YMg2Sb2 sample notes — ML-estimated lattice thermal conductivity should be 3.74 W m⁻¹ K⁻¹.